According to ML-HSE, NaCeSe2 [R-3m] has a predicted band gap of 2.88 eV.
At the ML-HSE level, Y6GaSe4S [C2/m] shows a predicted band gap of 0.00 eV.
At the ML-HSE level, Ba3GeO [R3, no. 146] shows a predicted band gap of 0.72 eV.
According to ML-HSE, TiTeF8 [I-4, no. 82] has a predicted band gap of 5.43 eV.
At the ML-HSE level, Al4V2O11 [I-4m2] shows a predicted band gap of 3.91 eV.
At the ML-HSE level, Ir2PdSe4 (iridium palladium selenide) [Fd-3m, no. 227] shows a predicted band gap of 0.00 eV.
At the ML-HSE level, Ca3Rh2Te6O18 [R-3c, no. 167] shows a predicted band gap of 3.53 eV.
At the ML-HSE level, SnSrRbHS2O10 [P2_1/c, no. 14] shows a predicted band gap of 5.83 eV.
According to ML-HSE, CrITi2 [Pmmm, no. 47] has a predicted band gap of 0.00 eV.
According to ML-HSE, CaCuAl3N4 (calcium copper aluminum nitride) [P-1, no. 2] has a predicted band gap of 2.88 eV.
According to ML-HSE, ordered Sn0.25Ge0.75Se [Pmn2_1, no. 31] has a predicted band gap of 1.09 eV.
At the ML-HSE level, K2Na2CeO4 [C2/m] shows a predicted band gap of 3.93 eV.
According to ML-HSE06 with spin-orbit coupling, Sb11Te6MoP3S [P4/mmm, no. 123] has a predicted band gap of 0.00 eV.
At the ML-HSE level, C14H18Br4GeN2 [C2/m, no. 12] shows a predicted band gap of 3.13 eV.
At the ML-HSE level, Cs2RbPuO5 (cesium rubidium plutonium oxide) [Immm, no. 71] shows a predicted band gap of 3.12 eV.
At the ML-HSEsol level, In3BeSbS4 [R3m, no. 160] shows a predicted band gap of 1.00 eV.